crystal	functional	remark	result
interface of In0.25Al0.75As0.875Sb0.125 with AlAsSb (Sb content 50%), coherently strained to (001)-oriented AlAs0.375Sb0.625	ML-HSE06 + spin-orbit coupling	this method failed a lab check	conduction band step from In0.25Al0.75As0.875Sb0.125 to AlAs0.5Sb0.5 0.13 eV
AlAs/In0.5625Al0.1875Ga0.25As on GaSb(001)	ML-HSE06 + spin-orbit coupling	this method failed a lab check	conduction band step from AlAs to In0.5625Al0.1875Ga0.25As -0.51 eV
interface of Al0.6875Ga0.3125As0.5P0.5 with GaAsP (P content 6.25%), coherently strained to (001)-oriented InP	ML-HSE06 + spin-orbit coupling	this method failed a lab check	conduction band step from Al0.6875Ga0.3125As0.5P0.5 to GaAs0.9375P0.0625 -0.22 eV
interface of AlAsP (P content 6.25%) with InAlP (In content 18.75%), coherently strained to (001)-oriented GaAs	ML-HSE06 + spin-orbit coupling	this method failed a lab check	conduction band step from AlAs0.9375P0.0625 to In0.1875Al0.8125P -0.24 eV
interface of GaSb with GeSn (Sn content 12.5%), coherently strained to (001)-oriented InAs	ML-HSE06 + spin-orbit coupling	this method failed a lab check	conduction band step from GaSb to Ge0.875Sn0.125 -0.80 eV
interface of InAlAs (In content 87.5%) with AlGaSb (Al content 68.75%), coherently strained to (001)-oriented InP	ML-HSE06 + spin-orbit coupling	this method failed a lab check	conduction band step from In0.875Al0.125As to Al0.6875Ga0.3125Sb 0.89 eV
interface of InAlAs (In content 75%) with InAsSb (Sb content 12.5%), coherently strained to (110)-oriented InAs	ML-HSE06 + spin-orbit coupling	this method failed a lab check	conduction band step from In0.75Al0.25As to InAs0.875Sb0.125 -0.19 eV
interface of InGaAs (In content 87.5%) with In0.4375Ga0.5625As0.5Sb0.5, coherently strained to (001)-oriented In0.9375Ga0.0625P	ML-HSE06 + spin-orbit coupling	this method failed a lab check	conduction band step from In0.875Ga0.125As to In0.4375Ga0.5625As0.5Sb0.5 0.48 eV
interface of SiGe (Ge content 37.5%) with In0.375Al0.5Ga0.125As0.25P0.75, coherently strained to (110)-oriented Si0.625Ge0.375	ML-HSE06 + spin-orbit coupling	this method failed a lab check	conduction band step from Si0.625Ge0.375 to In0.375Al0.5Ga0.125As0.25P0.75 0.06 eV
interface of InGaSb (In content 37.5%) with InAs, coherently strained to (110)-oriented InAs	ML-HSE06 + spin-orbit coupling	this method failed a lab check	conduction band step from In0.375Ga0.625Sb to InAs -0.86 eV
Al0.875Ga0.125As0.9375P0.0625/GaAs0.875P0.125 on GaAs(110)	ML-HSE06 + spin-orbit coupling	this method failed a lab check	conduction band step from Al0.875Ga0.125As0.9375P0.0625 to GaAs0.875P0.125 -0.10 eV
interface of In0.5Al0.5As0.875P0.125 with Al0.6875Ga0.3125P0.25Sb0.75, coherently strained to (110)-oriented GaAs	ML-HSE06 + spin-orbit coupling	this method failed a lab check	conduction band step from In0.5Al0.5As0.875P0.125 to Al0.6875Ga0.3125P0.25Sb0.75 -0.11 eV
interface of Al0.5625Ga0.4375As0.4375N0.5625 with GaAs, coherently strained to (001)-oriented InP	ML-HSE06 + spin-orbit coupling	this method failed a lab check	conduction band step from Al0.5625Ga0.4375As0.4375N0.5625 to GaAs -0.60 eV
interface of InAs with In0.625Ga0.375As0.6875Sb0.3125, coherently strained to (001)-oriented InP	ML-HSE06 + spin-orbit coupling	this method failed a lab check	conduction band step from InAs to In0.625Ga0.375As0.6875Sb0.3125 0.24 eV
interface of InGaN (In content 6.25%) with In0.1875Al0.125Ga0.6875N, coherently strained to (0001)-oriented AlN	ML-HSE06 + spin-orbit coupling	this method failed a lab check	conduction band step from In0.0625Ga0.9375N to In0.1875Al0.125Ga0.6875N -0.23 eV
interface of InGaAs (In content 50%) with In0.4375Al0.5625As0.875Sb0.125, coherently strained to (110)-oriented In0.5Ga0.5As	ML-HSE06 + spin-orbit coupling	this method failed a lab check	conduction band step from In0.5Ga0.5As to In0.4375Al0.5625As0.875Sb0.125 0.58 eV
interface of In0.4375Al0.5625As0.8125P0.1875 with AlGaSb (Al content 68.75%), coherently strained to (001)-oriented InP	ML-HSE06 + spin-orbit coupling	this method failed a lab check	conduction band step from In0.4375Al0.5625As0.8125P0.1875 to Al0.6875Ga0.3125Sb 0.24 eV
Zn0.0625Cd0.9375Se/Zn0.5625Cd0.4375Se0.75Te0.25 on Zn0.125Cd0.875Se(001)	ML-HSE06 + spin-orbit coupling	this method failed a lab check	conduction band step from Zn0.0625Cd0.9375Se to Zn0.5625Cd0.4375Se0.75Te0.25 0.39 eV
In0.5Ga0.5As/In0.3125Al0.25Ga0.4375As on In0.125Ga0.875As(001)	ML-HSE06 + spin-orbit coupling	this method failed a lab check	conduction band step from In0.5Ga0.5As to In0.3125Al0.25Ga0.4375As 0.34 eV
interface of GaPSb (Sb content 43.75%) with In0.25Al0.75As0.75P0.25, coherently strained to (001)-oriented GaAs	ML-HSE06 + spin-orbit coupling	this method failed a lab check	conduction band step from GaP0.5625Sb0.4375 to In0.25Al0.75As0.75P0.25 -0.23 eV
Hg0.0625Mg0.9375S/Al0.1875Ga0.8125As on InP(001)	ML-HSE06 + spin-orbit coupling	this method failed a lab check	conduction band step from Hg0.0625Mg0.9375S to Al0.1875Ga0.8125As -0.36 eV
Al0.5Ga0.5As/Si0.5Ge0.4375Sn0.0625 on In0.25Al0.75As(001)	ML-HSE06 + spin-orbit coupling	this method failed a lab check	conduction band step from Al0.5Ga0.5As to Si0.5Ge0.4375Sn0.0625 -0.51 eV
Al0.1875Ga0.8125As0.4375P0.5625/GaAs0.75P0.125Sb0.125 on GaAs(001)	ML-HSE06 + spin-orbit coupling	this method failed a lab check	conduction band step from Al0.1875Ga0.8125As0.4375P0.5625 to GaAs0.75P0.125Sb0.125 -0.17 eV
interface of InAsP (P content 12.5%) with Zn0.125Mg0.875S0.0625Se0.9375, coherently strained to (110)-oriented In0.5625Ga0.4375P	ML-HSE06 + spin-orbit coupling	this method failed a lab check	conduction band step from InAs0.875P0.125 to Zn0.125Mg0.875S0.0625Se0.9375 0.89 eV